Values estimated by a neural network for materials that may not exist

Formula, Method, Remark, Predicted Tauc gap [eV]
melt-quenched amorphous La15Sb32Te35Se18 (at.%), ML-r2SCAN with HSE06's shift, a learned potential made the glass; this method failed a lab check, 1.04
melt-quenched amorphous In0.83Al0.17O0.67N0.55, ML-r2SCAN with HSE06's shift, a learned potential made the glass; this method failed a lab check, 1.79